Machine-learning estimates for possibly hypothetical materials (not first-principles results):

ML-r²SCAN+rVV10 with HSE06 band edges run on 1L WSSe (S side down) in contact with Rh(100) (remark: this method failed a lab check) finished: ΦBn = 0.80 eV
ML-r²SCAN+rVV10 with HSE06 band edges run on monolayer GaS on ZrN(100) (remark: this method failed a lab check) finished: ΦBn = 0.43 eV
ML-r²SCAN+rVV10 with HSE06 band edges run on monolayer h-BN on Cu3Au(111) (remark: this method failed a lab check) finished: ΦBn = 3.27 eV
ML-r²SCAN+rVV10 with HSE06 band edges run on monolayer MoS2 on ZrSiSe (remark: this method failed a lab check) finished: ΦBn = 0.81 eV
ML-r²SCAN+rVV10 with HSE06 band edges run on 1L WSSe (Se side down) in contact with Td-WTe2 (remark: this method failed a lab check) finished: ΦBn = 1.26 eV
ML-r²SCAN+rVV10 with HSE06 band edges run on 1L α-In2Se3 (tetrahedral In down) in contact with Ir(100) (remark: this method failed a lab check) finished: ΦBn = 0.12 eV
ML-r²SCAN+rVV10 with HSE06 band edges run on 1L GaS in contact with AuIn2(111) (remark: this method failed a lab check) finished: ΦBn = 0.60 eV
ML-r²SCAN+rVV10 with HSE06 band edges run on 1L MoTe2 in contact with NiSi2(110) (remark: this method failed a lab check) finished: ΦBn = 0.81 eV
ML-r²SCAN+rVV10 with HSE06 band edges run on 1L GaSe in contact with PtTe (remark: this method failed a lab check) finished: ΦBn = 1.36 eV
ML-r²SCAN+rVV10 with HSE06 band edges run on 1L MoTe2 in contact with In(101) (remark: this method failed a lab check) finished: ΦBn = 0.36 eV
ML-r²SCAN+rVV10 with HSE06 band edges run on 1L α-In2Se3 (octahedral In down) in contact with CoSi2(111) (remark: this method failed a lab check) finished: ΦBn = -0.38 eV
ML-r²SCAN+rVV10 with HSE06 band edges run on 1L SnO in contact with NbN(100) (remark: this method failed a lab check) finished: ΦBn = 1.36 eV
ML-r²SCAN+rVV10 with HSE06 band edges run on monolayer PtS2 on Mg(10-10) (remark: this method failed a lab check) finished: ΦBn = 1.13 eV
ML-r²SCAN+rVV10 with HSE06 band edges run on monolayer BiOCl on In(001) (remark: this method failed a lab check) finished: ΦBn = -0.29 eV
ML-r²SCAN+rVV10 with HSE06 band edges run on 1L PbI2 in contact with Co(10-10) (remark: this method failed a lab check) finished: ΦBn = -0.10 eV
ML-r²SCAN+rVV10 with HSE06 band edges run on 1L PtSe2 in contact with TaC(100) (remark: this method failed a lab check) finished: ΦBn = 0.58 eV
ML-r²SCAN+rVV10 with HSE06 band edges run on 1L BiOI in contact with Pt(100) (remark: this method failed a lab check) finished: ΦBn = -0.25 eV
ML-r²SCAN+rVV10 with HSE06 band edges run on monolayer WSSe (Se side down) on Sb(0001) (remark: this method failed a lab check) finished: ΦBn = 0.78 eV
ML-r²SCAN+rVV10 with HSE06 band edges run on monolayer GaSe on Au(100) (remark: this method failed a lab check) finished: ΦBn = 0.99 eV
ML-r²SCAN+rVV10 with HSE06 band edges run on 1L HfSe2 in contact with Co(0001) (remark: this method failed a lab check) finished: ΦBn = 0.20 eV
ML-r²SCAN+rVV10 with HSE06 band edges run on monolayer PdSe2 on Zr(0001) (remark: this method failed a lab check) finished: ΦBn = 1.20 eV
ML-r²SCAN+rVV10 with HSE06 band edges run on monolayer WSSe (S side down) on Al(111) (remark: this method failed a lab check) finished: ΦBn = 0.38 eV
ML-r²SCAN+rVV10 with HSE06 band edges run on 1L MoTe2 in contact with PdTe2 (remark: this method failed a lab check) finished: ΦBn = 0.84 eV